1. AuPt2Mg8 (C2/m, monoclinic): ML-r2SCAN interband contribution to ε2 at 3 eV 6.23
2. AuPt8Sr3 (I-4, tetragonal): ML-r2SCAN interband contribution to ε2 at 3 eV 10.9